Machine-learning estimates, not calculations

[ML-estimated r2SCAN+rVV10] P4/mmm MnAl(201) on Pnma PtGe(001): interface separation energy = 2.82 J m-2
[ML-estimated r2SCAN+rVV10] rhombohedral BiFeO3 (11-20) covered by cubic ScAl3 (110) (remark: this method failed a lab check: work of separation): interface separation energy = 3.25 J m-2